These calculated values have been blurred a little, so none is exact.

The approximate r²SCAN+rVV10 prediction for the interfacial work of separation of TaSb2(10-1) [C2/m] grown on Ta2Se3(10-1) [P21/m] is 0.9 J m-2.
For the binding energy of the complex for neutral pair from neutral constituents (positive if bound) of a magnesium-for-zinc substitution next to a gallium vacancy (MgZn–VGa) in monoclinic InGaZnO4 (P2/m, alloy with ordered site occupancy) (remark: the host may rearrange around Mg_Zn–v_Ga(0); the host may rearrange around v_Ga(0); v_Ga can rearrange into a lower defect), approximate HSE06 yields 0.1 eV.
Approximate HSE06 with spin–orbit coupling n-SBH change for the P dopant occupying void site 2, surrounded by 3 Hf and 5 Si atoms, in the film of amorphous-Hf0.50Si0.50-on-Si contact sample 3 (remark: the film changed): -0.08 eV.
In the case of an AlGaN2(100) [Pmc21] [wurtzite (11-20)]/La2Si2O7(011) [P21/c] stack, the valence band offset E_v(AlGaN2) − E_v(La2Si2O7) from approximate r²SCAN+rVV10 with HSE06 band edges is 1.00 eV.
For the ΔE_seg (GaSb bulk → interface) of N in place of Sb at the interface of InAs on GaSb(001) (1.33×10¹⁴ per cm²), approximate HSE06 yields about -0.23 eV.
The entry for AlAs/GaAs0.3125P0.6875 on GaAs0.75P0.25(001) records the approximate HSE06 with spin–orbit coupling conduction band offset E_c(GaAs0.3125P0.6875) − E_c(AlAs) as about 0.0 eV.
